Ca14CoFeO16 (P3m1) | ML-r2SCAN+U (remark: without LO-TO splitting) | highest optical phonon frequency at Γ: 572 cm^-1
Rb3CoCl5 (I4/mcm) | ML-r2SCAN+U+rVV10 (remark: without LO-TO splitting) | highest optical phonon frequency at Γ: 325 cm^-1
Ra2MgNpO6 (Fm-3m) | ML-DFT (r2SCAN) (remark: without LO-TO splitting) | highest optical phonon frequency at Γ: 686 cm^-1
Zr2AlN (R3m) | ML-DFT (r2SCAN) (remark: without LO-TO splitting) | highest optical phonon frequency at Γ: 527 cm^-1
HfIrCuSn (F-43m) | ML-DFT (r2SCAN) (remark: without LO-TO splitting) | highest optical phonon frequency at Γ: 176 cm^-1
In4SiC4 (Amm2) | ML-DFT (r2SCAN) (remark: without LO-TO splitting) | highest optical phonon frequency at Γ: 958 cm^-1
K3TaB6As2O18 (P-1) | ML-DFT (r2SCAN) (remark: without LO-TO splitting) | highest optical phonon frequency at Γ: 1460 cm^-1
Li2K3ReO6 (C2/m) | ML-hybrid DFT (HSE06) (remark: without LO-TO splitting) | highest optical phonon frequency at Γ: 803 cm^-1
Mg3W2O9 (P21/m) | ML-hybrid DFT (HSE06) (remark: without LO-TO splitting) | highest optical phonon frequency at Γ: 1044 cm^-1
CdCr2SnO6 (R3) | ML-r2SCAN+U (remark: without LO-TO splitting) | highest optical phonon frequency at Γ: 668 cm^-1
CsGeRuClO7 (Pbcm) | ML-r2SCAN0 (remark: without LO-TO splitting) | highest optical phonon frequency at Γ: 1030 cm^-1
In2GeS4 (Pnma) | ML-r2SCAN+rVV10 (remark: without LO-TO splitting) | highest optical phonon frequency at Γ: 350 cm^-1
GaMoF6 (R-3) | ML-r2SCAN+U (remark: without LO-TO splitting) | highest optical phonon frequency at Γ: 629 cm^-1
Sr3LiCa3Co4Ge3N4 (P-1) | ML-DFT (r2SCAN) (remark: without LO-TO splitting) | highest optical phonon frequency at Γ: 813 cm^-1
Ti14Ga3Ge3C (P-3m1) | ML-DFT (r2SCAN) (remark: without LO-TO splitting) | highest optical phonon frequency at Γ: 500 cm^-1
Li6Ni3Ge3Se17 (C2/m) | ML-r2SCAN+rVV10 (remark: without LO-TO splitting) | highest optical phonon frequency at Γ: 361 cm^-1
C5H5N6NaO (P21/c) | ML-DFT (r2SCAN) (remark: without LO-TO splitting) | highest optical phonon frequency at Γ: 3457 cm^-1
Si3BP5 (P63/mmc) | ML-r2SCAN+rVV10 (remark: without LO-TO splitting) | highest optical phonon frequency at Γ: 781 cm^-1
Y4IrRh3Au2 (Fmmm) | ML-DFT (r2SCAN) (remark: without LO-TO splitting) | highest optical phonon frequency at Γ: 212 cm^-1
Yb(OH)2Br (P21/m) | ML-r2SCAN+rVV10 (remark: without LO-TO splitting) | highest optical phonon frequency at Γ: 3775 cm^-1
GeTaO4 (Cc) | ML-DFT (r2SCAN) (remark: without LO-TO splitting) | highest optical phonon frequency at Γ: 936 cm^-1
Sr2Y2O5 (P2/m) | ML-r2SCANh (remark: without LO-TO splitting) | highest optical phonon frequency at Γ: 587 cm^-1
ordered In0.5Al0.5F3 (P-31c) | ML-r2SCAN0 (remark: without LO-TO splitting) | highest optical phonon frequency at Γ: 715 cm^-1
Ba9Mn7O21 (R-3c) | ML-DFT (r2SCAN) (remark: without LO-TO splitting) | highest optical phonon frequency at Γ: 686 cm^-1
FrPd2O3 (R-3m) | ML-DFT (r2SCAN) (remark: without LO-TO splitting) | highest optical phonon frequency at Γ: 574 cm^-1
calcium titanium trioxide (P-42m) | ML-DFT (r2SCAN) (remark: without LO-TO splitting) | highest optical phonon frequency at Γ: 782 cm^-1
Ca2TeAt2 (P-3m1) | ML-r2SCAN+rVV10 (remark: without LO-TO splitting) | highest optical phonon frequency at Γ: 199 cm^-1
K2Mn3F8 (Cmmm) | ML-r2SCAN+U (remark: without LO-TO splitting) | highest optical phonon frequency at Γ: 438 cm^-1
Cs2Th(BO3)2 (R-3m) | ML-DFT (r2SCAN) (remark: without LO-TO splitting) | highest optical phonon frequency at Γ: 1270 cm^-1
CoVO4 (C2) | ML-r2SCAN+U (remark: without LO-TO splitting) | highest optical phonon frequency at Γ: 945 cm^-1
Y8Sn5 (R-3m) | ML-DFT (r2SCAN) (remark: without LO-TO splitting) | highest optical phonon frequency at Γ: 189 cm^-1
Gd2Te3 (Pnma) | ML-r2SCAN+rVV10 (remark: without LO-TO splitting) | highest optical phonon frequency at Γ: 170 cm^-1